At the ML-r²SCAN level, ZrAs on top of SiGe (110) shows a γ_int of 1.00 J/m^2.
At the ML-r²SCAN level, cubic CaPd4Sn12 (Im-3) shows a formation enthalpy of -0.30 eV/atom.
At the ML-r²SCAN level, Ca3Pd/amorphous HfSiO4 (remark: a learned potential made the glass) shows an ideal work of separation with unrelaxed surfaces of 2.43 J/m^2.
At the ML-r²SCAN level, orthorhombic BaCuAs2 (Fmm2) shows a formation enthalpy of -0.71 eV/atom.
At the ML-r²SCAN+rVV10 level, Ga7Te10 (01-12) on top of Cu (100), coincidence cell 3 (remark: this method failed a lab check) shows a work of separation per unit area of 1.44 J/m^2.
According to ML-r²SCAN+rVV10, orthorhombic AuAlSe2(1 2 0) (Ibam) (from the bulk band edges) has an ionisation energy of 5.67 eV.
According to ML-r²SCAN, a-SiO2/(La,Pb)O_x/a-HfO2 (La:Pb = 75:25 in the interlayer) (remark: a learned potential made the glass; this method failed a lab check; the HfO2 is largely crystalline) has a ΔV_th of -0.739 V.
According to ML-r²SCAN, manganese dissolved at low concentration in cubic platinum (Fm-3m) has a solution energy relative to the elemental solute of -2.15 eV.
According to ML-RPBE, tetragonal MgHf3C4(1 0 0) (I4/mmm) has an E_ad of H using RPBE of -1.05 eV.
At the ML-r²SCAN level, orthorhombic AgGa5Se8 (Amm2) shows a high-frequency dielectric constant ε_∞ of 7.11.
At the ML-r²SCAN, quasi-harmonic to first order level, rhombohedral BaCuAl2 (R3m) shows a r2SCAN-calculated average linear thermal expansivity at T = 300 K of 14.1 ×10⁻⁶ K⁻¹.
According to ML-r²SCAN+rVV10, a neutral sulfur monovacancy in trigonal RbY2AsS2 (P-3m1) (S-rich growth conditions) has a defect formation energy of 4.95 eV.
At the ML-r²SCAN+rVV10 level, the PdCoO2 (01−11)–CuAu (101) interface (remark: this method failed a lab check) shows an interface separation energy of 1.85 J/m^2.
According to ML-HSE, monoclinic Ca2NbAlRuO9 (C2/m) has a high-frequency dielectric constant ε_∞ of 5.62.
According to ML-HSE, MoO2F2 (Cccm) has an estimated band gap E_g of 4.07 eV.
According to ML-r²SCAN, rhombohedral rhodium trifluoride (R-3c) has a high-frequency dielectric constant ε_∞ of 5.06.
According to ML-r²SCAN, CrGe on top of AlN (000-1) has a γ_int of 2.50 J/m^2.
According to ML-r²SCAN with hybrid band edges, InGaP2 covered by amorphous Sr0.8Si0.2O1.2 (remark: a learned potential made the glass; this method failed a lab check) has an electron tunneling barrier of 1.58 eV.
According to ML-r²SCAN, monoclinic Na2Pa2ZrSe6(1 0 1) (C2/m) has a DFT-r2SCAN adsorption energy of atomic oxygen of -1.81 eV.
At the ML-r²SCAN+rVV10 level, ScSe (100) on top of cubic TaN (100), coincidence cell 2 (remark: this method failed a lab check) shows a work of separation per unit area of 1.25 J/m^2.
According to ML-r²SCAN, crystalline Hf3W/amorphous ZrO2, with 4.5 interfacial O atoms per nm² (remark: a learned potential made the glass; this method failed a lab check) has an effective metal work function of 3.56 eV.
At the ML-r²SCAN with HSE06 band edges level, La on Ba's site in Ba2TmNbO6 (Fm-3m) (remark: further charges may be stable; 4f levels left out) shows a donor level (0/1+) above E_v of 4.10 eV.
At the ML-r²SCAN+rVV10 level, W(110) on LaB6(111) (calcium hexaboride structure) (remark: this method failed a lab check) shows an interface separation energy of 3.27 J/m^2.
At the ML-r²SCAN level, rhombohedral Mg2MoNi9 (R3m) shows a free-carrier plasma frequency of 2.37 eV.